Surrogate-model predictions

surrogate r²SCAN+rVV10 run on film of TiC (100) [Fm-3m] on BaS3 (001) [P-421m] (remark: this method failed a lab check: work of separation) finished: work per unit area to separate the interface into two free surfaces = 1.06 J m-2
surrogate r²SCAN+rVV10 run on film of Hf3Ge (110) [P42/n] on AlN (11-20) [P63mc] (remark: this method failed a lab check: work of separation) finished: work per unit area to separate the interface into two free surfaces = 3.4 J m-2